Approximate values from a learned model for materials that may not exist.

compound  space group  case  theory  remark  result
YF3(001) (β-YF3 structure)–Cu3Au(111) interface  -  -  ML-r2SCAN+rVV10  this method failed a lab check  work of separation 0.59 J/m2
amorphous La46Si43Ti11 oxide  -  -  an ML model of a learned potential  -  density 4.53 g/cc
body-centered cubic V  -  dilute Zr solute  ML-r²SCAN  -  solution enthalpy referenced to the pure solute element 1.18 eV
Ba4SrLi4TiS9  I-42m  -  ML-r2SCAN+rVV10  -  CBM effective mass 1.54 m_0
Al16.4Si13.1Y7.9O62.6 glass  -  -  an ML model of a learned potential  -  density 3.18 g/cc
Ca5Ag2O8  P21/m  -  ML-HSE06  -  estimated VBM–CBM gap 2.43 eV
La2MgC4  P4/mbm  -  ML-r²SCAN  -  estimated VBM–CBM gap 0.00 eV
hexagonal Tc(0001) contact on tetragonal AgAuF4(112)  -  -  ML-r2SCAN+rVV10 with HSE06 band edges  this method failed a lab check  barrier height ΦBn 1.00 eV
Ta6Nb2Sb2Se3S3  P1  -  ML-r²SCAN  -  plasma energy 1.55 eV
(10-12)-oriented SrPdAs surface  P63/mmc  -  ML-RPBE  -  RPBE adsorption energy of H -0.09 eV
rhombohedral Ga2O3(0001) deposited on tetragonal SnO2(100)  -  -  ML-r2SCAN+rVV10 with HSE06 band edges  -  band offset VBM(Ga2O3) − VBM(SnO2) 1.46 eV
Os(10-10)/1L-SnS2 contact  -  -  ML-r2SCAN+rVV10  -  unrelaxed work of separation W_sep 6.84 J/m2
AgAuZnAl2  I-4m2  -  ML-r²SCAN  -  formation enthalpy -0.14 eV per atom
Mg6ZnCd18B3  I4/mmm  -  ML-r²SCAN  -  formation enthalpy 0.03 eV per atom
Ag8TiS6  Pna21  Nb on Ti's site  ML-HSE06  further charges may be stable  (0/+) charge transition level above the VBM 1.43 eV
Si–B–O–N glass (25.3 at.% Si, 11.3 at.% B, 55.2 at.% O and 8.2 at.% N)  -  -  ML-r2SCAN+rVV10  a learned potential made the glass  modulus of elasticity 64 GPa
(-111)-oriented Ac2YAuO4 surface  P1  from the bulk band edges  ML-HSE06  -  ionization potential 4.13 eV
AsVO5  P212121  -  ML-r²SCAN  -  orientation-averaged linear expansion coefficient α(300 K) 11.0 ppm/K
W2Cr6ZnSi15  I4mm  -  ML-r²SCAN  -  modulus of elasticity in shear 177 GPa
Zr16.5Ge7.2Y6.5Ti4.1O65.6 glass  -  -  ML-r2SCAN with HSE06's shift  a learned potential made the glass; this method failed a lab check  estimated Tauc band gap 4.63 eV
Re  Im-3m  dilute Sn solute  ML-r²SCAN  -  solution enthalpy referenced to the pure solute element 1.07 eV
BaY4Si5O17  P21/m  Sr on the Ba site (Sr_Ba), optimal growth conditions for forming the defect  ML-r2SCAN with HSE06 band edges  further charges may be stable  defect formation energy at mid-gap 0.08 eV
RaMn2As2  I4/mmm  (116) surface  ML-r2SCAN+rVV10  -  γ_surf 0.91 J/m2
(10-12)-oriented Li3Co7Pt5W6 surface  P3m1  -  ML-r²SCAN  -  S adsorption energy (r2SCAN) -2.96 eV